Q: What does ML-r2SCAN give for In₂Na₂S₃ in P1̄?
A: The hole-polaron mass m_pol is 1.80 mₑ.

Q: What does ML-r2SCAN give for Pd₄ZrZn₃ in P3m1?
A: The energy of the lowest plasmon mode is 11.6 eV.

Q: What does ML-r2SCAN+rVV10 shifted to the HSE06 gap give for Nb₂Ge₂AsS₂Br₉ in Imm2?
A: The static electronic birefringence is 0.239.

Q: What does ML-r2SCAN+rVV10 give for C₆H₆NO₆P in P2₁?
A: The bulk modulus (K) is 15 GPa.

Q: What does ML-r2SCAN shifted to the HSE06 gap give for Tl₂Be₂Y₄GeO₁₁ in C2/c?
A: The birefringence Δn at 589 nm is 0.040.

Task: estimate the ML-r2SCAN shifted to the HSE06 gap result for NaPrS₂O₈ in C2/m.
Answer: direct-transition absorption onset at α = 10 × 10⁴ cm⁻¹ 7.87 eV

Q: What does ML-HSE06 give for substitutional C on the Se site in Zn₄TeSe₃ in P4̄3m (remark: further charges may be stable)?
A: The trap depth Ec − Et (0/−) is 1.80 eV.

Task: estimate the ML-r2SCAN result for NiVNb in Amm2.
Answer: θD 449 K

Q: What does ML-r2SCAN give for TlCs₃As₂O₆ in P1̄?
A: The hole Fröhlich parameter αh is 9.3.

Q: What does ML-r2SCAN give for La6Hf6Zn2Co15Au3 in Fmm2?
A: The molecular-field ordering temperature is 621 K.

Task: estimate the ML-r2SCAN+rVV10 result for La2TlZn2In7Se13 in C2/c (at 300 K).
Answer: κ_lat (c axis) 0.42 W/m·K

Q: What does ML-r2SCAN give for Al₂La in I4₁/amd?
A: The product of electrical resistivity ρ and carrier mean free path λ is 19.5 ×10⁻¹⁶ Ω m².

Q: What does ML-r2SCAN give for Al₂InIr₂ in P6₃/mmc?
A: The N(EF) is 0.365 per eV per atom.

Task: estimate the ML-r2SCAN result for ZrMnCr5Ge2 in P-4m2.
Answer: theoretical density 6.97 g/cm3

Task: estimate the ML-r2SCAN result for SnPd₆Mg in P4/mmm.
Answer: LSPR quality factor −ε′/ε″ (λ = 633 nm) 0.25

Q: What does ML-r2SCAN+rVV10 give for MoSe in C2/m?
A: The total DOS at the Fermi energy is 0.296 per eV per atom.